perovskite KMgH3(100) grown on cuprite Cu2O(110) by ML-r²SCAN+rVV10 (remark: this method failed a lab check) → work of separation (WoS) 1.51 J/m2
Im-3m Li(110) on Pm-3m BaMoO3(100) by ML-r²SCAN+rVV10 (remark: this method failed a lab check) → work of separation (WoS) 2.06 J/m2
hexagonal MgTe(10-10) grown on cubic NaCl(100) by ML-r²SCAN+rVV10 (remark: this method failed a lab check) → work of separation (WoS) 0.28 J/m2
zinc-blende AlSb(110) grown on cubic BaZrO3(100) by ML-r²SCAN+rVV10 (remark: this method failed a lab check) → work of separation (WoS) 0.84 J/m2
cubic Li2S(111) grown on orthorhombic Co2Si(101), fit 2 by ML-r²SCAN+rVV10 (remark: this method failed a lab check) → work of separation (WoS) 1.18 J/m2
trigonal ZrS2(0001) grown on palmierite-type Sr3V2O8(0001) by ML-r²SCAN+rVV10 (remark: this method failed a lab check) → work of separation (WoS) 0.33 J/m2
hexagonal TaSi2(0001) grown on cubic La2O3(110) by ML-r²SCAN+rVV10 (remark: this method failed a lab check) → work of separation (WoS) 1.44 J/m2
tetragonal LuVO4(100) grown on orthorhombic Ag2GeS3(100) by ML-r²SCAN+rVV10 (remark: this method failed a lab check) → work of separation (WoS) 0.40 J/m2
hexagonal WN(10-10) grown on hexagonal NbN(10-10) by ML-r²SCAN+rVV10 (remark: this method failed a lab check) → work of separation (WoS) 2.89 J/m2
wurtz-stannite Cu2HgSiS4(110) grown on orthorhombic GeS(100) by ML-r²SCAN+rVV10 (remark: this method failed a lab check) → work of separation (WoS) 0.34 J/m2
tetragonal YPO4(110) grown on rhombohedral B6As(01-12) by ML-r²SCAN+rVV10 (remark: this method failed a lab check) → work of separation (WoS) 1.22 J/m2
tetragonal MnAl(201) grown on trigonal CaZn2As2(0001) by ML-r²SCAN+rVV10 (remark: this method failed a lab check) → work of separation (WoS) 1.63 J/m2
cubic InSb(110) grown on rhombohedral KSmS2(10-14) by ML-r²SCAN+rVV10 (remark: this method failed a lab check) → work of separation (WoS) 0.32 J/m2
tetragonal CdSiAs2(110) grown on trigonal SnS2(0001) by ML-r²SCAN+rVV10 (remark: this method failed a lab check) → work of separation (WoS) 0.21 J/m2
Fm-3m NbN(100) on C2221 Y3TaO7(010) by ML-r²SCAN+rVV10 (remark: this method failed a lab check) → work of separation (WoS) 1.19 J/m2
Pnnm PtO2(010) on Pm-3m RbCaF3(110) by ML-r²SCAN+rVV10 (remark: this method failed a lab check) → work of separation (WoS) 1.56 J/m2